# Properties predicted by machine learning for possibly hypothetical materials (not calculations)

With ML-r²SCAN, we obtain for the (0001) face of SiB2S3 [R-3m] an ionization potential (IP) of 5.32 eV.

With ML-r²SCAN, we obtain for the (130) face of KCeAgS3 [Cmcm] an ionization potential (IP) of 4.89 eV.

With ML-r²SCAN, we obtain for the (11-20) face of Pb26BeS27 [R3m] an ionization potential (IP) of 4.85 eV.

With ML-r²SCAN, we obtain for the (001) face of Y2Zr2O7 [Cm] an ionization potential (IP) of 6.46 eV.

Calculations on the (100) face of LiYSe2 [I4_1/amd] with ML-r²SCAN+rVV10 yield an ionization potential (IP) of 5.32 eV.

Calculations on the (331) surface of GaS(AsS3) [F-43m] with ML-r²SCAN yield an ionization potential (IP) of 5.93 eV.

Calculations on the (001) face of Li5Ti6O12 [P-1] with ML-r²SCAN+U+rVV10 yield an ionization potential (IP) of 2.21 eV.

Calculations on the (11-20) face of ordered Rb0.5K0.5F [P3m1] with ML-r²SCAN yield an ionization potential (IP) of 5.90 eV.

With ML-r²SCAN, we obtain for the (21-30) surface of TlSc(SO4)2 [P-3m1] an ionization potential (IP) of 7.44 eV.

With ML-r²SCAN+rVV10, we obtain for the (011) face of NaTlBr4 [P2_1/c] an ionization potential (IP) of 7.44 eV.

Calculations on the (-121) face of C20H34N4O4S2 [P-1] with ML-r²SCAN+rVV10 yield an ionization potential (IP) of 5.23 eV.

With ML-r²SCAN+rVV10, we obtain for the (001) surface of N3H13S2O8 [C2/c] an ionization potential (IP) of 6.76 eV.

Calculations on the (01-12) face of AlCoF6 [R-3] with ML-r²SCAN yield an ionization potential (IP) of 9.53 eV.

Calculations on the (10-10) face of B2O2S [P6_3/mmc] with ML-r²SCAN+rVV10 yield an ionization potential (IP) of 6.64 eV.

With ML-r²SCAN+rVV10, we obtain for the (100) face of BeCdSi2Sb4 [I-4] an ionization potential (IP) of 4.77 eV.

With ML-r²SCAN, we obtain for the (010) surface of C8H14N2O7S2 [P2/c] an ionization potential (IP) of 6.22 eV.